{"formula": "Pnma Ca2SiO4(010) on Pm-3m TbMg(110)", "xc": "ML-r2SCAN+rVV10", "remark": "this method failed a lab check", "work of separation [J/m²]": 1.48}
{"formula": "monoclinic KCa5Mg5AlSi12O36", "sg": "C2, monoclinic", "case": "at 300 K", "xc": "ML-r²SCAN", "isotopically pure lattice thermal conductivity [W/(m K)]": 4.1}
{"formula": "monoclinic Y6IrTe5", "sg": "C2/m, monoclinic", "xc": "ML-r2SCAN+rVV10", "energy of formation [eV per atom]": -1.52}
{"formula": "rhombohedral C12H30N2O7", "sg": "R3, rhombohedral", "xc": "ML-r2SCAN+rVV10", "predicted band gap [eV]": 5.68}
{"formula": "trigonal Hf2NiGe2Se3S4", "sg": "P-3m1, trigonal", "xc": "ML-r²SCAN", "energy of formation [eV per atom]": -0.99}
{"formula": "monoclinic Mg16Ti7SiO32", "sg": "C2, monoclinic", "case": "(101) facet", "xc": "ML-r²SCAN", "ionization potential [eV]": 6.10}
{"formula": "monoclinic Ag3Cr3TiS8", "sg": "Cm, monoclinic", "case": "at 300 K", "xc": "ML-r²SCAN", "isotopically pure lattice thermal conductivity [W/(m K)]": 1.53}
{"formula": "amorphous aluminum bismuth strontium oxide (Al0.74Bi0.15Sr0.11O1.445)", "xc": "ML-r2SCAN+rVV10", "remark": "a learned potential made the glass", "density [g/cm³]": 4.38}
{"formula": "Pm-3m HfIr3(110) on P63/mmc MoSe2(0001)", "xc": "ML-r2SCAN+rVV10", "remark": "this method failed a lab check", "work of separation [J/m²]": 1.61}
{"formula": "a-W-P-Al (8 at.% P and 3 at.% Al, balance W)", "xc": "ML-r²SCAN", "remark": "a learned potential made the glass", "formation energy [eV/atom]": 0.32}
{"formula": "cubic terbium pyrogermanate (Tb2Ge2O7)", "sg": "Fd-3m, cubic", "xc": "ML-r2SCAN+U and HSE06", "static permittivity": 16.7}
{"formula": "Rb8NaSiH3I8", "sg": "P3m1", "case": "(11-22) surface, from the bulk band edges", "xc": "ML-r2SCAN+rVV10", "ionization potential [eV]": 4.31}